Approximate values from a learned model:

We ran ML-r2SCAN meta-GGA on Rh2AsO6 [Pnnm, orthorhombic] and found that its 66 component of the elastic stiffness tensor in Voigt notation is 101 GPa. When C8H20I4N2Pb [P21/c] is calculated with ML-r2SCAN+rVV10, the effective hole mass for density of states calculations is 0.7 m_e. When Cs2TlNbO4 [Imm2, orthorhombic] is calculated with ML-r2SCAN meta-GGA, the E_coh with spin-orbit coupling is 4.7 eV per atom. When La6CBi2N [Fm-3m, cubic] is calculated with ML-r2SCAN+rVV10, the daylight transmission at 10 nm thickness is 50 %. When Er2Co2B8C [P21/c] is calculated with ML-r2SCAN meta-GGA, the ρ_calc is 7.6 g/cm³. We ran ML-r2SCAN meta-GGA on AgGa [Cm, monoclinic] and found that its elastic anisotropy index Aᵁ is 1.6. We ran ML-r2SCAN meta-GGA on V2AgAl [C2/m, monoclinic] and found that its 33 component of the elastic stiffness tensor in Voigt notation is 209 GPa. When BaAu4 [I4/mmm, tetragonal] is calculated with ML-r2SCAN meta-GGA, the estimated energy gap including spin-orbit interaction is 0.0 eV. We ran ML-r2SCAN meta-GGA on Zn2OSe [Cmc2_1, orthorhombic] and found that its E_bind of the hole polaron is 60 meV. We ran ML-r2SCAN meta-GGA on Be3Zn12S10O5 [P3m1, trigonal] and found that its ionic part of the relative permittivity is 4.3. We ran ML-r2SCAN meta-GGA on Sr3Ca9As2PAu3O6 [P63/mmc] and found that its E_bind of the hole polaron is 56 meV. We ran ML-r2SCAN+U on K2TiCr2PbF11 [Pnma, orthorhombic] and found that its valence-band separation Ev1 − Ev2 within the VBM spin channel is 0.00 eV.